Estimates for ideal, clean interfaces

{"formula": "CuAl2(110) deposited on Mg(0001)", "xc": "estimated r²SCAN+rVV10", "interfacial work of separation [J/m2]": 1.7}
{"formula": "P-3m1 Sb2Te(0001) on R-3m PdCoO2(01-15)", "xc": "estimated r²SCAN+rVV10", "interfacial work of separation [J/m2]": 1.7}
{"formula": "CuAl(11-2) deposited on CuTe(001)", "xc": "estimated r²SCAN+rVV10", "interfacial work of separation [J/m2]": 0.7}
{"formula": "NdScO3(101) deposited on LiF(100)", "xc": "estimated r²SCAN+rVV10", "interfacial work of separation [J/m2]": 1}